| formula | space group | system | functional | remark | result |
|---|---|---|---|---|---|
| cubic YScAgIn | F-43m | - | ML-r2SCAN meta-GGA | - | plasma frequency 3.1 eV |
| Bi(SeO3)Br | Pnma | (100) surface, from the bulk band edges | ML-r2SCAN meta-GGA | - | ionization potential 7.4 eV |
| amorphous SiO2/HfO2 with an oxide layer of 75% Te and 25% In | - | - | ML-r2SCAN meta-GGA | a learned potential made the glass; this method failed a lab check; the HfO2 is largely crystalline | threshold shift -0.68 V |
| Ti27AgSn9Te35 | P-6m2 | - | ML-r2SCAN meta-GGA | - | formation energy -0.7 eV per atom |
| 6H-SiC (000-1) covered by LaZn4 | - | - | ML-r2SCAN with HSE06 band edges | this method failed a lab check | electron barrier 2.0 eV |
| orthorhombic nickel orthosilicate | Pmma | (100) face, from the bulk band edges | ML-r2SCAN meta-GGA | - | ionization potential 6.0 eV |
| monoclinic Y6Se2S3 | C2/m | - | ML-r2SCAN+rVV10 | - | bulk modulus 81 GPa |
| monoclinic C11H14ClNOS | P21 | - | ML-r2SCAN+rVV10 | - | hole mass 9 m_e |
| single-layer molybdenum disulfide contacted by tantalum nitride (110) | - | - | ML-r2SCAN+rVV10 with HSE06 band edges | this method failed a lab check | electron barrier 0.5 eV |
| orthorhombic KRhCd3 | Cmmm | - | ML-r2SCAN meta-GGA | - | plasma frequency 3.4 eV |
| monoclinic strontium molybdate | P21/c | lanthanum-on-strontium substitution (LaSr) | ML-r2SCAN with HSE06 band edges | further charges may be stable | transition level above valence band (+1/0) 4.8 eV |
| trigonal La2SiF2 | P-3m1 | - | ML-r2SCAN meta-GGA | - | electronic permittivity 11 |
| tetragonal AgPdTe | P4/nmm | - | ML-r2SCAN meta-GGA | - | bulk modulus 86 GPa |
| hexagonal LaZn2Ga | P63/mmc | - | ML-r2SCAN meta-GGA | - | plasma frequency 3.3 eV |
| monoclinic CsRbCoCl4 | P21/m | - | ML-r2SCAN+U+rVV10 | - | bulk modulus 16 GPa |
| rhombohedral FeAcH6 | R-3 | - | ML-r2SCAN+U and HSE06 | - | electronic permittivity 5.1 |